Task: estimate the ML-r²SCAN result for the neutral aluminum vacancy in La$_3$AlSn$_9$PbO$_{26}$ in Cmcm, #63 (Al-rich).
Answer: energy of formation 12.9 eV

Q: What does an ML model of a dielectric-dependent hybrid+SOC give for the K$_{0.5}$Na$_{0.5}$Ta$_{0.75}$Nb$_{0.25}$O$_3$/AgTaO$_3$ heterojunction, strained to KTa$_{0.5}$Nb$_{0.5}$O$_3$ (001) (remark: this method failed a lab check)?
A: The valence band offset E$_v$(first layer) − E$_v$(second layer) is -0.6 eV.

Task: estimate the ML-r2SCAN+rVV10 result for the (1 0 0) facet of Sr$_3$Pt$_4$Sb$_4$ in Immm, #71.
Answer: work function Φ 3.8 eV

Task: estimate the ML-r2SCAN+rVV10 with HSE06 band edges result for Pb (111) bonded to Y$_2$Si$_2$O$_7$ (110) (thortveitite structure).
Answer: E$_c$ − E$_F$ at the interface 2.5 eV

Q: What does ML-r²SCAN give for Zr3Pt4In2Ge2 in P-3m1?
A: The plasma frequency ω$_p$ is 2.8 eV.

Q: What does ML-r²SCAN give for the (0 1 0) facet of KPbTiTaO$_6$ in P$\bar{1}$, #2 (from the bulk band edges)?
A: The ionization potential (IP) is 5.6 eV.

Q: What does ML-HSE06 give for the (0 0 1) facet of CuN$_3$ in I4$_1$/amd, #141 (from the bulk band edges)?
A: The ionization potential (IP) is 5.6 eV.

Task: estimate the ML-HSE06 result for Al$_{0.53}$Mg$_{0.29}$Si$_{0.18}$O$_x$ glass (remark: a learned potential made the glass).
Answer: estimated E$_g$ including tail states 5.1 eV